{"compound": "ZnLiPSe4", "space_group": "I-4, #82", "method": "ML-r2SCAN+rVV10", "bulk modulus B [GPa]": 29.9}
{"compound": "Ag7PS6", "space_group": "Iba2", "method": "ML-GW (G0W0 from r2SCAN)", "estimated energy gap [eV]": 1.72}
{"compound": "SnCdAg2OS3", "space_group": "P1, #1", "method": "ML-HSE06+D3", "estimated energy gap [eV]": 1.31}
{"compound": "SrTiP2O8", "space_group": "P-3, #147", "method": "ML-r2SCAN+U", "remark": "without LO-TO splitting", "highest Γ-point phonon frequency [cm⁻¹]": 1197}